These calculated values have been blurred a little, so none is exact

Calculations on a complex of a Cl atom occupying an O site and F on the O site in monoclinic ZrO2 [P21/c] with approximate HSE06 yield a ε(+4/+2) − E_V of -0.3 eV. Calculations on N on O's site in α-Al2O3 with approximate HSE06 yield a thermodynamic charge transition level (+3/+2) from the valence band of 0.9 eV. With approximate HSE06, we obtain for the Zn_Ga-Ga_i pair in wurtzite GaN (remark: Zn_Ga–Ga_i(+2) has rearranged away from the named sites; Zn_Ga–Ga_i(0) has rearranged away from the named sites) a ε(+2/0) referenced to the valence band edge of 3.28 eV. Calculations on a H atom at an interstitial site in wurtzite AlN with approximate HSE06 yield a transition level above valence band (+1/-1) of 3.58 eV. With approximate HSE06, we obtain for the Cu interstitial with Sr substituting for Hf as its nearest neighbour in monoclinic HfO2 a transition level for +2/+1 relative to the VBM of 0.87 eV. With approximate HSE06, we obtain for a N_O substitution paired with Zr substituting for Si in α-quartz SiO2 a ε(+2/+1) referenced to the valence band edge of 1.27 eV. Calculations on W occupying one Hf site immediately neighbouring the Si-on-Hf substitution in HfZrO4 [Pc] (an ordered alloy) with approximate HSE06 (remark: some electrons of Si_Hf–W_Hf(-3) may be the host's own; some electrons of Si_Hf–W_Hf(-6) may be the host's own; Si_Hf–W_Hf(-6) may not be converged; the host may rearrange around Si_Hf–W_Hf(-6)) yield a -3/-6 level relative to the VBM of 5.75 eV. With approximate HSE06, we obtain for substitutional Al on the La sublattice in A-type La2O3 a (+1/0) level measured from the valence band maximum of 0.41 eV.